Estimated by a model fitted to DFT

We ran estimated HSE06 on one Li atom in place of a host W atom next to the F-on-S substitution in 2H-WS2 [P63/mmc] and found that its reaction energy gain for F_S(0) + Li_W(-2) → F_S–Li_W(-2) is 2.47 eV.